compound & functional & remark & work of separation per unit area [J/m²] \\
\hline
cubic Si(110) with a cubic MgS(100) overlayer, fit 4 & ML-r²SCAN+rVV10 & this method failed a lab check & 0.6 \\
cubic CoSi(100) with an orthorhombic LiB3O5(210) overlayer & ML-r²SCAN+rVV10 & this method failed a lab check & 0.8 \\